Predictions of a model fitted to DFT (not simulated directly):

ML-DFT (r2SCAN) run on CuMgCrTe3 [C2/m] finished: K_0 = 51.4 GPa
ML-r²SCAN+rVV10 run on cesium lithium plutonium selenide (CsLiPuSe₃) [#63] finished: K_0 = 28.0 GPa
ML-DFT (r2SCAN) run on Hf-Zr-Sc-Co compound Hf₂Zr₃Sc₄Co₃ [#123] finished: K_0 = 89 GPa
ML-DFT (r2SCAN) run on Ba-Mg-Ag compound Ba₆Mg₅Ag [#65] finished: K_0 = 17.3 GPa